A fitted model's guesses for materials that may not exist (not calculations)

- AlTcGe (I4/mmm), (105)-oriented surface: ML-r²SCAN work function 4.5 eV
- F-43m CuCl (100)/I-42d CuInSe2 (101) stack: ML-r2SCAN+rVV10 with HSE06 band edges valence offset (film less substrate) -0.1 eV
- TlCd3Mg6 (P21/m): ML-r²SCAN formation energy -0.1 eV/atom
- amorphous Te0.43Se0.41Si0.11Sb0.05: an ML model of a learned potential density 4.7 g/cm³
- amorphous zirconium scandium magnesium barium oxynitride (Zr0.42Sc0.33Mg0.18Ba0.07O0.634N0.634): ML-r²SCAN (remark: a learned potential made the glass) static dielectric constant 23
- Ti3Mn4Be3O12Te (P-43n): ML-r2SCAN+U electron effective mass 5 m_e
- GaSb/Hg0.0625Zn0.125Cd0.8125Se grown on AlSb(110): ML-HSE06 + spin-orbit coupling (remark: this method failed a lab check) electron barrier from the first layer into the second -0.7 eV
- Nb2Mn2O7 (C2/m), (10-1)-oriented surface, from the bulk band edges: ML-HSE06 ionization potential 7.3 eV
- Al2FeWSi2 (F222), (110)-oriented surface, from the bulk band edges: ML-r²SCAN ionization potential 4.7 eV
- Ru2Ag5Ti2Ba16 (R-3m): ML-r²SCAN formation energy 0.0 eV/atom
- Fm-3m SrS (100)/P-3m1 La2O3 (0001) interface: ML-r2SCAN+rVV10 (remark: this method failed a lab check) work of separation 0.7 J/m²
- PuLaLi2F8 (Pm): ML-r²SCAN electron effective mass 36 m_e